Surrogate-model predictions

Within ML-estimated r2SCAN, C substituting Co and migrating via a Co vacancy in Co [P63/mmc] (hcp) is found to have a kinetic barrier to long-range diffusion of 1 eV.